Estimated by a model fitted to DFT

At the surrogate HSE06 level, La at the Hf position adjacent to interstitial vanadium in monoclinic hafnium dioxide (remark: shallow levels aren't counted) shows a (2+/3+) charge transition level above the VBM of 0.13 eV. According to ML-r2SCAN, vacancy-mediated S_C (V_C partner), q = -2 in SiC (3C) has an activation energy for migration of 4.11 eV.